Estimates from a network trained on simulations for known or invented materials:

Crystal	Space group	Method	Result
RhPdB	Pnma	ML-DFT (r2SCAN)	real part of the relative permittivity at 633 nm -2.7
RaO₃	Aea2	ML-DFT (r2SCAN)	max. longitudinal piezo coefficient e 0.50 C m⁻²